crystal	space group	functional	mean lattice thermal conductivity with one isotope of each element at 300 K by the Boltzmann equation in r2SCAN [W/(m K)]
Cd3In2Si2SbP3S4	P-4	ML-r2SCAN+rVV10	5.5